Values estimated by a neural network for materials that may not exist.

We ran ML-r2SCAN on tetragonal Hf$_{2}$InGaFe$_{5}$ [P4/mmm, No. 123] and found that its spectral width of the hyperbolic regime is 0.000 eV.